| crystal | symmetry | system | functional | remark | result |
|---|---|---|---|---|---|
| Sr8Mn2FeP4N4 | #12 | - | ML-r²SCAN | - | energy of formation -1.04 eV/atom |
| SrZnGa | P63mc | - | ML-PBEsol | - | phonon-limited resistivity at 300 K 37.9 μΩ cm |
| a-Bi0.61Si0.17Zr0.16La0.06Ox | - | - | ML-r2SCAN with HSE06's shift | a learned potential made the glass; this method failed a lab check | predicted Tauc gap 3.55 eV |
| P2Rh13O21 | #2 | - | ML-r²SCAN | - | predicted band gap 0.00 eV |
| a-Si0.47Ti0.34Sr0.19Ox | - | - | ML-HSE06 | a learned potential made the glass | predicted gap with tail states 4.55 eV |
| LuSc2O4Br | #123 | - | ML-r2SCAN and PBEsol+U | - | electronic permittivity 4.36 |
| V3CuAl2N | Fd-3m | - | ML-r²SCAN | - | predicted band gap 0.00 eV |
| BaCd(O2)2 | #14 | (111) face, from the bulk band edges | ML-r²SCAN | - | ionization energy 4.36 eV |